| Compound | Space group | Case | Method | Remark | Result |
|---|---|---|---|---|---|
| Y5SnP2Te4 | P4/mmm | - | ML-r²SCAN | - | K0 60 GPa |
| MoCrAs3 | C2/m | - | ML-HSE | - | estimated energy band gap 0.00 eV |
| hexagonal InGaO3(0001)/fcc copper(111) | - | - | ML-r²SCAN+rVV10 | this method failed a lab check | separation work 1.42 J/m2 |
| Ca2ZnGa4As4P2 | P312 | C on As's site | ML-r²SCAN+rVV10 with HSE06 band edges | further charges may be stable | (0/-1) acceptor level above the valence band 0.00 eV |